Machine-learning estimates, not calculations

When a nearest-neighbor pair of Re substituting for Hf and F substituting for O in ferroelectric orthorhombic HfO2 is calculated with ML-predicted HSE06, the binding energy (Fermi level at the conduction band's bottom) is 0.48 eV.